the Ba<sub>2</sub>MgWO<sub>6</sub>(110)/cubic C(100) interface was studied in ML-r²SCAN+rVV10 (remark: this method failed a lab check), where its work of separation equals 1.82 J/m².
Fm-3m Al(100) on P213 PtAl(100) was studied in ML-r²SCAN+rVV10 (remark: this method failed a lab check), where its work of separation equals 2.57 J/m².
the KNbO<sub>3</sub>(010)/Cu<sub>2</sub>HgSiTe<sub>4</sub>(110) interface was studied in ML-r²SCAN+rVV10 (remark: this method failed a lab check), where its work of separation equals 0.54 J/m².
Within ML-r²SCAN+rVV10, P21/m HfS3(001) on I-4 Cu2ZnSnS4(100) (remark: this method failed a lab check) is found to have a work of separation of 0.17 J/m².
Within ML-r²SCAN+rVV10, the Sb(0001)/bcc W(110) interface, lattice match 2 (remark: this method failed a lab check) is found to have a work of separation of 1.95 J/m².
Within ML-r²SCAN+rVV10, R-3m NaInSe2(11-20) on F-43m GaAs(111)A, fit 3 (remark: this method failed a lab check) is found to have a work of separation of 0.83 J/m².
Within ML-r²SCAN+rVV10, the AlF<sub>3</sub>(01-12)/MgTiO<sub>3</sub>(01-12) interface, lattice match 2 (remark: this method failed a lab check) is found to have a work of separation of 1.45 J/m².
P63mc CdSe(0001)A on Fm-3m Au(100) was studied in ML-r²SCAN+rVV10 (remark: this method failed a lab check), where its work of separation equals 1.25 J/m².
Within ML-r²SCAN+rVV10, Fm-3m Ni(100) on Pnma GdScO3(001), fit 2 (remark: this method failed a lab check) is found to have a work of separation of 2.07 J/m².
Within ML-r²SCAN+rVV10, the As<sub>2</sub>Se<sub>3</sub>(010)/Zr<sub>5</sub>Al<sub>3</sub>C(0001) interface (remark: this method failed a lab check) is found to have a work of separation of 2.94 J/m².
the BaAg<sub>2</sub>(011)/tetragonal BaTiO<sub>3</sub>(210) interface was studied in ML-r²SCAN+rVV10 (remark: this method failed a lab check), where its work of separation equals 1.34 J/m².
the IrO<sub>2</sub>(110)/CuAlTe<sub>2</sub>(110) interface was studied in ML-r²SCAN+rVV10 (remark: this method failed a lab check), where its work of separation equals 1.85 J/m².